Predictions of a model fitted to DFT for known or invented materials (not first-principles results)

At the ML-r2SCAN and r2SCAN+rVV10 level, Zr3SnPbSe14 (space group P21, No. 4) shows a high-frequency dielectric constant of 9.3.
According to ML-r2SCAN, SnSi4O9 (space group C2) has a total (electronic + ionic) dielectric constant of 13.5.
According to ML-r2SCAN+rVV10 with HSE06 band edges, a film of Mg(0001) [P63/mmc] on ZnGeAs2(110) [I-42d] (remark: this method failed a lab check) has an electron barrier height of 0.48 eV.
At the ML-r2SCAN level, the MgZn5GeS4O4(010) surface (space group P21/m, No. 11) shows an ionization potential of 6.17 eV.
According to ML-r2SCAN, GaN(0001) contacted by V2C has an interface energy E_int of 1.11 J/m2.
At the ML-r2SCAN level, Y2Nb3Si4SnMo (space group R-3m, No. 166) shows a ρ(300 K) of 60 micro-ohm cm.
According to ML-HSE06, BiYTeO6 (space group P-31c, No. 163) has a high-frequency dielectric constant of 4.36.
At the ML-r2SCAN+rVV10 level, MnSb2O6 (manganese(II) antimonate) (space group C2/m, No. 12) (temp. 300 K) shows a phonon thermal conductivity of the isotopically pure crystal of 11.8 W/(m K).
At the ML model of a dielectric-dependent hybrid with spin–orbit coupling level, a NaNbO3/BaTi0.25Ge0.75O3 heterostructure, (001) orientation, at the in-plane lattice constant of BaSn0.25Ti0.75O3 (remark: this method failed a lab check) shows a valence band offset E_v(NaNbO3) − E_v(BaTi0.25Ge0.75O3) of -0.06 eV.
At the ML-r2SCANh level, Ca2InTaSe6 (space group P21/c) shows a total (electronic + ionic) dielectric constant of 41.0.
According to ML-r2SCAN, a neutral V_Zr center in HfZrO4 (hafnium zirconate) (space group P21, No. 4) (Zr-rich) has a formation energy E_f of 15.79 eV.
According to ML-PBEsol with spin–orbit coupling, YRh2Ga2 (space group Amm2, No. 38) has a ρ(300 K) of 33.7 micro-ohm cm.
At the ML-HSE06 level, Sr3CaBe6SiO12 (space group P21/m) shows an estimated band gap of 6.47 eV.
According to ML-r2SCAN+rVV10 with HSE06 band edges, Bi2OS2(001) [P4/nmm] on AlInN2(010) [Pmc21] [wurtzite (10-10)] has a valence band offset E_v(Bi2OS2) − E_v(AlInN2) of 0.77 eV.
According to an ML model of a learned potential, amorphous Ge13Sb26Se61 has a mass density of 4.75 g/cm3.
At the ML-r2SCAN+rVV10 level, the NaHg2InS4(001) surface (space group P-1, No. 2) shows an ionization potential of 5.68 eV.
At the ML-r2SCAN+rVV10 level, AgY2PO6 (space group C2/c, No. 15) shows an estimated band gap of 2.88 eV.
At the ML-r2SCAN level, the Ni–Ag exchange defect in PaNiAg4 (space group P21/m, No. 11) (charge: 0) shows a site-exchange energy for two neighboring atoms of 0.16 eV.
According to ML-r2SCAN, CsAl3SiSb2 (space group P42/mmc) (temperature: 300) has a direction-averaged phonon thermal conductivity of the isotopically pure crystal at room temperature from the Boltzmann transport equation with r2SCAN of 2.10 W/(m K).
According to ML-r2SCAN, LaSnF7 (space group P21/c) (remark: without LO-TO splitting) has a maximum zone-center phonon frequency (no LO-TO splitting) of 621 cm^-1.
At the ML-r2SCAN level, Ba2NiSnGe4Pt2 (space group I4mm, No. 107) shows a B_0 of 83 GPa.
According to ML-r2SCAN, the half-Heusler ScPtSn(110) surface has a surface energy of 1.31 J/m2.
According to ML-r2SCAN, amorphous Sc60Ti40 oxynitride with 28% N (remark: a learned potential made the glass) has an estimated E_g including tail states of 2.49 eV.
According to ML-r2SCAN+rVV10, Mg25SnSe27 (space group Cm) has an E_f of -1.38 eV per atom.
According to ML-r2SCAN, Ni3Y (space group Pm-3m) has an estimated band gap of 0.00 eV.
At the ML-r2SCAN level, Ba4MnTc2O12 (space group P63mc, No. 186) shows a B_0 of 97 GPa.
According to ML-r2SCAN, the SiAs2O7(110) surface (space group P-1, No. 2) (from the bulk band edges) has an ionization potential of 10.25 eV.
According to ML-HSE06, C7H9CuNO7P2 (space group P-1, No. 2) has an estimated band gap of 3.92 eV.
At the ML-r2SCAN level, Ga4Bi10MoRhAu4 (space group P4/mmm, No. 123) shows a ħω_p of 3.99 eV.
According to ML-r2SCAN, Na3GaCo4H2 (space group P3, No. 143) has a B_0 of 46.1 GPa.
At the ML-r2SCAN level, amorphous SiO2/HfO2 with a mixed-oxide dipole layer (50% Gd, 50% Zr) (remark: a learned potential made the glass; this method failed a lab check; the HfO2 is largely crystalline) shows a ΔV_T of -0.257 V.
According to ML-r2SCAN, CsHf11Rh3 (space group P-3m1, No. 164) has a B_0 of 54 GPa.